Surrogate-model predictions

compound; space group; case; theory; remark; result
Si2N2O; Cmc21; Cd on Si's site next to Nb on Si's site; ML-estimated HSE06; -; defect-pair binding energy for Cd_Si(-1) + Nb_Si(+1) → Cd_Si–Nb_Si(0) 1.11 eV
zinc-blende ZnS; -; Nb on Zn's site next to Si on Zn's site; ML-predicted HSE06; -; binding energy associated with Nb_Zn(0) + Si_Zn(+2) → Nb_Zn–Si_Zn(+2) 0.2 eV
wurtzite GaN; P63mc; Mg occupying one Ga site and Cl at an interstitial site side by side; estimated HSE06; -; binding energy (positive if they attract) (Fermi level at the conduction band's bottom) 0.17 eV
2H-WS2; P63/mmc; nearest-neighbor pair of a W_i interstitial and a Fe atom at an interstitial site; estimated HSE06; shallow levels aren't counted; thermodynamic +2/+1 level above the valence band 0.61 eV